Estimates from a network trained on simulations for possibly hypothetical materials (not first-principles results).

With ML-HSE06, we obtain for amorphous silicon titanium tantalum lanthanum oxide (Ti/(Si+Ti+Ta+La) = 0.07, Ta/(Si+Ti+Ta+La) = 0.05, La/(Si+Ti+Ta+La) = 0.03) (remark: a learned potential made the glass) an estimated gap with tail states of 5.29 eV.
Calculations on AuRhMgY4 (P1) with ML-r²SCAN yield a formation energy of -0.56 eV/atom.